ML estimates for known or invented materials (not calculations).

When hexagonal U<sub>3</sub>CrS<sub>5</sub> [P6<sub>3</sub>/mcm] is calculated with ML-r²SCAN, the magnitude of the spin polarisation of the Fermi-level density of states is 51.6 %.
We ran ML-r²SCAN on Li4MnSi2S7 [C2] (at 300 K) and found that its specific-heat-weighted anharmonic phonon linewidth in percent of frequency is 1.81.
When 58.5BaO·22Al<sub>2</sub>O<sub>3</sub>·19.5HfO<sub>2</sub> glass is calculated with ML-r²SCAN with HSE06's shift (remark: a learned potential made the glass; this method failed a lab check), the index of refraction at 633 nm is 1.810.
We ran ML-r²SCAN+rVV10 on trigonal RbLiPbF<sub>6</sub> [P-31c] and found that its formation enthalpy with spin-orbit coupling is -2.62 eV per atom.
When orthorhombic C<sub>4</sub>H<sub>4</sub>O<sub>6</sub>Zr [P2<sub>1</sub>2<sub>1</sub>2<sub>1</sub>] is calculated with ML-r²SCAN+rVV10, the effective hole mass along the crystallographic c axis is 5.9 mₑ.
We ran ML-r²SCAN on Sr3Zn8Mg [R3m] and found that its reflectance dip wavelength is 604 nm.
When Ba2Au3In6 [P-62m] is calculated with ML-r²SCAN, the cell volume per atom is 27.8 Å³/atom.
We ran ML-r²SCAN on orthorhombic Ti<sub>3</sub>Ta<sub>2</sub>Ru<sub>7</sub> [Immm] and found that its plasma frequency along the direction where it is lowest is 3.03 eV.
We ran ML-r²SCAN on orthorhombic Zn<sub>2</sub>Ti<sub>2</sub>SnO<sub>7</sub> [Cmcm] and found that its E<sub>g</sub> (r2SCAN, no SOC) is 2.76 eV.
We ran ML-r²SCAN on trigonal AgGa<sub>2</sub> [P3m1] and found that its lowest unscreened intraband plasma energy over electric-field directions is 6.65 eV.
When LiFeF3 [P21/m] is calculated with ML-HSE06, the estimated smallest direct band-gap energy E<sub>g</sub>,dir is 3.77 eV.
When orthorhombic AgMgPS<sub>4</sub> [Pna2<sub>1</sub>] is calculated with ML-r²SCAN, the Δn is 0.072.